Surrogate-model predictions (not simulated directly):

| Crystal | Symmetry | System | Method | Remark | Result |
|---|---|---|---|---|---|
| Na₂N | Imm2 | point defect V_N×, μ_N at the N-rich limit | ML-r²SCAN | - | formation enthalpy 1.2 eV |
| HfV₂O₇ | Pa3̄ | point defect C_O | ML-r2SCAN with HSE06 band edges | further charges may be stable | (1+/0) donor level above the valence band 3.2 eV |
| NaFe3(SeO4)2(OH)6 | C2 | - | ML-HSE | - | optical dielectric constant 3.4 |
| melt-quenched amorphous Sr–Si–Ti–O (20 at.% Sr, 16.8 at.% Si, 3.2 at.% Ti and 60 at.% O) | - | - | ML-r²SCAN | a learned potential made the glass | estimated bandgap with tail states 3.7 eV |
| BiYN2 | Pmc21 | Ti on Y's site | an ML model of the study of a defect (r2SCAN, against HSE06's band edges) | further charges may be stable | defect formation energy E_f (EF at midgap, most favorable chemical potentials) 0.6 eV |
| InScSe | P3̄m1 | (0001) face | ML-r2SCAN+rVV10 | - | specific surface energy 0.5 J/m^2 |
| Fe(110)/V-terminated V₂AlC(0001) interface | - | - | ML-r2SCAN+rVV10 | this method failed a lab check | work of separation 5.3 J/m^2 |
| melt-quenched amorphous Y–Mg–La–O (21.9 at.% Y, 14.6 at.% Mg, 6.4 at.% La and 57.1 at.% O) | - | - | ML-HSE | a learned potential made the glass | estimated bandgap with tail states 4.7 eV |
| Sr₆Te₅ | P2₁2₁2₁ | - | ML-r2SCAN and r2SCAN+rVV10 | - | optical dielectric constant 7.2 |
| OsO4 | C2/c | - | ML-r²SCAN | - | low-frequency dielectric constant 4.9 |
| a-CoZrB (atomic ratio Co:Zr:B = 74:13:13) | - | - | ML-r²SCAN | a learned potential made the glass | mass density 8.2 g/cm^3 |
| Cu₂NiF₆ | C2/c | - | ML-r²SCAN | - | estimated energy gap 1.4 eV |